These calculated values have been blurred a little, so none is exact

{"compound": "monoclinic HfO2", "space_group": "P21/c", "system": "complex of substitutional Al on the Hf sublattice and Sn on the Hf site", "method": "approximate HSE06", "transition level above valence band (0/-1) [eV]": 0.33}
{"compound": "α-Al2O3", "system": "N-on-O substitution next to the Mg_Al substitutional defect", "method": "approximate HSE06", "transition level above valence band (0/-1) [eV]": 2.42}